Ce<sub>2</sub>W<sub>4</sub>Al<sub>3</sub>In<sub>3</sub> (No. 15) was studied in ML-r2SCAN, where its ħω_p equals 1.8 eV.